Crystal	Symmetry	Theory	n-type DOS effective mass [mₑ]
Cd6SnI8	Fm-3m, No. 225	ML-r2SCAN+rVV10	0.48